{"compound": "orthorhombic KBaF3", "space_group": "Pnma", "system": "Ba interstitial (Ba_{i})", "method": "ML-r2SCAN with HSE06 band edges", "remark": "further charges may be stable", "(+1/0) thermodynamic transition level above the valence band edge [eV]": 7.75}
{"compound": "Fe2HgGeS4", "space_group": "I-42m", "system": "interstitial H", "method": "ML-hybrid DFT (HSE06)", "remark": "further charges may be stable", "(+1/0) thermodynamic transition level above the valence band edge [eV]": 1.10}
{"compound": "Ga2O3", "space_group": "Pbcn", "system": "Cr on Ga's site", "method": "ML-r2SCAN with HSE06 band edges", "remark": "further charges may be stable", "(+1/0) thermodynamic transition level above the valence band edge [eV]": 1.88}
{"compound": "hexagonal BeAlAsTe", "space_group": "P6_3mc", "system": "As antisite on the Be site (As_{Be})", "method": "ML-DD-RSH-CAM", "remark": "further charges may be stable", "(+1/0) thermodynamic transition level above the valence band edge [eV]": 1.29}
{"compound": "SrLaAgTe3", "space_group": "P21/m", "system": "F on Te's site", "method": "ML-r2SCAN+rVV10 with HSE06 band edges", "remark": "further charges may be stable", "(+1/0) thermodynamic transition level above the valence band edge [eV]": 1.26}
{"compound": "hexagonal Be2B3N7", "space_group": "P-62m", "system": "H at an interstitial site (H_{i})", "method": "ML-hybrid DFT (HSE06)", "remark": "further charges may be stable", "(+1/0) thermodynamic transition level above the valence band edge [eV]": 1.52}
{"compound": "rhombohedral RbLuTe2", "space_group": "R-3m", "system": "Rb interstitial (Rb_{i})", "method": "ML-r2SCAN+rVV10 with HSE06 band edges", "remark": "further charges may be stable", "(+1/0) thermodynamic transition level above the valence band edge [eV]": 1.96}
{"compound": "trigonal CaCu2S2", "space_group": "P-3m1", "system": "substitutional Mg impurity at the Cu site (Mg_{Cu})", "method": "ML-hybrid DFT (HSE06)", "remark": "further charges may be stable", "(+1/0) thermodynamic transition level above the valence band edge [eV]": 2.44}
{"compound": "tetragonal Ba6Sr4Ge5O20", "space_group": "I4/mmm", "system": "Ge interstitial (Ge_{i})", "method": "ML-hybrid DFT (HSE06)", "remark": "further charges may be stable", "(+1/0) thermodynamic transition level above the valence band edge [eV]": 3.26}
{"compound": "monoclinic LaVO4", "system": "substitutional F impurity at the O site (F_{O})", "method": "ML-hybrid DFT (HSE06)", "remark": "further charges may be stable", "(+1/0) thermodynamic transition level above the valence band edge [eV]": 3.32}
{"compound": "triclinic C14H6CrO6S", "space_group": "P-1", "system": "Cr vacancy defect (Vac_{Cr})", "method": "ML-r2SCAN with HSE06 band edges", "remark": "further charges may be stable", "(+1/0) thermodynamic transition level above the valence band edge [eV]": 0.55}
{"compound": "tetragonal CoGa2S4", "space_group": "I-42m", "system": "substitutional Ni impurity at the Co site (Ni_{Co})", "method": "ML-hybrid DFT (HSE06)", "remark": "further charges may be stable", "(+1/0) thermodynamic transition level above the valence band edge [eV]": 0.17}
{"compound": "orthorhombic CuInHfSe3", "space_group": "Cmcm", "system": "Hf antisite on the Cu site (Hf_{Cu})", "method": "ML-hybrid DFT (HSE06)", "remark": "further charges may be stable", "(+1/0) thermodynamic transition level above the valence band edge [eV]": 1.00}
{"compound": "monoclinic Zn2TeO4", "space_group": "C2/c", "system": "substitutional C impurity at the O site (C_{O})", "method": "ML-hybrid DFT (HSE06)", "remark": "further charges may be stable", "(+1/0) thermodynamic transition level above the valence band edge [eV]": 1.90}
{"compound": "orthorhombic Ti3Sn7O20", "space_group": "Cmmm", "system": "substitutional H impurity at the O site (H_{O})", "method": "ML-r2SCAN with HSE06 band edges", "remark": "further charges may be stable", "(+1/0) thermodynamic transition level above the valence band edge [eV]": 3.09}
{"compound": "Ag2CuAsO4", "space_group": "P1", "system": "Mg on Cu's site", "method": "ML-r2SCAN with HSE06 band edges", "remark": "further charges may be stable", "(+1/0) thermodynamic transition level above the valence band edge [eV]": 0.98}